S2SiY3 (No. 71)
functional: ML-r2SCAN
ρ(300 K): 19 uOhm cm

Mo-Sn compound Mo6Sn5 (No. 72)
functional: ML-PBEsol
ρ(300 K): 156 uOhm cm

Au2BiSb2 (P-62m)
functional: ML-r2SCAN
ρ(300 K): 31 uOhm cm

As4Ba5SbZn2 (No. 139)
functional: ML-PBEsol + SOC
ρ(300 K): 107 uOhm cm